These calculated values have been blurred a little, so none is exact

α-Al$_2$O$_3$ (space group No. 167), Cl$_{O}$-Y$_{Al}$ / approximate HSE06 hybrid DFT / binding energy for E$_F$ at midgap (energy cost of separating the pair) 0.46 eV
ordered Hf$_{0.5}$Zr$_{0.5}$O$_2$ (space group No. 7), La$_{Hf}$-Ta$_{Hf}$, chemically ordered alloy / approximate HSE06 hybrid DFT (remark: some electrons of La_Hf–Ta_Hf(-3) may be the host's own) / (−2/−3) charge transition level above the VBM 5.7 eV